Sr3GdCrO6 (space group R-3c) was studied in ML-HSE06 hybrid DFT, where its electronic permittivity equals 3.85. Within ML-r²SCAN and r²SCAN+rVV10, tetragonal cesium zinc arsenide CsZn₄As₃ (space group P4/mmm) is found to have a static dielectric constant of 21.2. Within ML-r²SCAN+rVV10, a-W–Sb–Te–Se (43 at.% W, 9 at.% Sb, 29 at.% Te and 19 at.% Se) (remark: a learned potential made the glass) is found to have a Young's modulus of 50.9 GPa. a-Ti$_{0.8}$Si$_{0.2}$O$_2$ on top of Si$_3$Ge was studied in ML-r²SCAN with hybrid band edges (remark: a learned potential made the glass; this method failed a lab check), where its electron barrier equals 0.57 eV. Sn$_3$N$_4$ (space group Fd$\bar{3}$m) was studied in ML-r2SCAN meta-GGA, where its shear modulus equals 108 GPa. Within ML-r2SCAN meta-GGA, a-Fe–Y–B (34 at.% Fe, 11 at.% Y and 55 at.% B) (remark: a learned potential made the glass) is found to have a formation energy of -0.09 eV/atom. Within ML-r2SCAN meta-GGA, ScBeGa$_3$N$_4$ (space group Cm) is found to have a formation energy of -0.87 eV/atom. Within ML-r2SCAN meta-GGA, a-Zr$_{0.51}$Hf$_{0.31}$La$_{0.18}$O$_x$ (remark: a learned potential made the glass) is found to have a static dielectric constant of 22.8. Within ML-r²SCAN+rVV10, triclinic Te$_3$SeO$_8$(001) deposited on cubic RbAu(110) (remark: this method failed a lab check) is found to have a work of separation of 0.41 J/m². Within ML-r²SCAN+rVV10, InS (space group P6$_3$/mmc) is found to have a mean linear thermal expansion at 300 K of 9.7 ppm/K. Within ML-r2SCAN meta-GGA, Rb$_2$RhNp$_3$O$_{12}$ (space group P$\bar{1}$) is found to have a hole mass of 6.0 m_e. amorphous Si38Y35Mg27 oxide was studied in an ML model of a learned potential, where its density equals 3.70 g/cm³. Within ML-r²SCAN+rVV10, ZrFeSi$_2$(112) surface (space group Cmce) is found to have a surface energy of 2.13 J/m2. MnCr3FeCu6O20 (space group P21) was studied in ML-r²SCAN+U, where its estimated band gap equals 0.91 eV. Within ML-r²SCAN+rVV10 with HSE06 band edges, a cubic NdN(100)/cubic Cu$_3$VSe$_4$(100) heterostructure (remark: 4f levels left out) is found to have a valence offset (film less substrate) of 0.93 eV. Ti3Rh on amorphous ZrO2 was studied in ML-r2SCAN meta-GGA (remark: a learned potential made the glass), where its unrelaxed work of separation equals 4.18 J/m². AgTaO3/LaGaO3 on NaNbO3(001) was studied in an ML model of a dielectric-dependent hybrid+SOC (remark: this method failed a lab check), where its hole barrier from the first layer into the second equals 0.84 eV. Ca$_2$Cu$_5$Zn$_{12}$(10$\bar{1}$4) surface (space group R$\bar{3}$m) was studied in ML-RPBE, where its adsorption energy of H by RPBE equals -0.19 eV. a MgS$_{1-x}$Se$_x$ (x = 0.4375)/Zn$_x$Cd$_{1-x}$Se (x = 0.5625) heterostructure, (001) orientation, at the in-plane lattice constant of ZnTe was studied in ML-HSE06+SOC (remark: this method failed a lab check), where its hole barrier from the first layer into the second equals -0.99 eV. Within ML-r2SCAN meta-GGA, CsSrHF2 (space group P4/nmm) is found to have a hole mass of 2.85 m_e. A Cs vacancy (V$_{\mathrm{Cs}}$) in Cs$_3$Al$_2$P$_3$ (space group P2$_1$/m) (Δμ at the growth limit of lowest defect ΔH$_f$) was studied in ML-r²SCAN+rVV10 with HSE06 band edges (remark: further charges may be stable), where its formation energy with Fermi level in mid gap equals 0.17 eV. Within ML-r²SCAN+rVV10, Ba$_2$Mg$_{17}$(11$\bar{2}$3) surface (space group R$\bar{3}$m) is found to have a surface energy of 0.79 J/m2. Within an ML model of a learned potential, amorphous silicon titanium oxide (Ti/(Si+Ti) = 0.28) is found to have a density of 2.49 g/cm³. Within ML-r2SCAN meta-GGA, Pt at infinite dilution in Mo is found to have a heat of solution from its element of 0.33 eV. Within ML-r²SCAN with hybrid band edges, amorphous Ba2Nb2O7 on GaN (remark: a learned potential made the glass; this method failed a lab check) is found to have an electron barrier of 1.63 eV. a GdB$_6$/4H-SiC(000$\bar{1}$) stack was studied in ML-r2SCAN meta-GGA, where its interface energy equals 2.19 J/m². Hf at infinite dilution in Ir (space group Im$\bar{3}$m) was studied in ML-r2SCAN meta-GGA, where its heat of solution from its element equals -2.66 eV. Within ML-r²SCAN+rVV10, CuPSe$_2$ (space group C2/c) is found to have a shear modulus of 14.5 GPa. amorphous C0.8Nb0.2O1.6 on monolayer MoTe2 was studied in ML-r²SCAN with hybrid band edges (remark: a learned potential made the glass; this method failed a lab check), where its electron barrier equals 0.26 eV. Within an ML model of a dielectric-dependent hybrid+SOC, a β-(Al$_x$Ga$_{1-x}$)$_2$O$_3$ (x = 0.75)/β-Al$_x$In$_{1-x}$GaO$_3$ (x = 0.75) heterostructure, (010) orientation, at the in-plane lattice constant of β-In$_{0.25}$Ga$_{1.75}$O$_3$ (remark: this method failed a lab check) is found to have a hole barrier from the first layer into the second of -0.13 eV. Cu$_5$Te$_4$ (space group P$\bar{3}$m1) was studied in ML-r2SCAN meta-GGA, where its shear modulus equals 15.2 GPa. Within ML-r²SCAN+rVV10, amorphous B57Zn27Ge11Si5 oxide (remark: a learned potential made the glass) is found to have a Young's modulus of 53 GPa.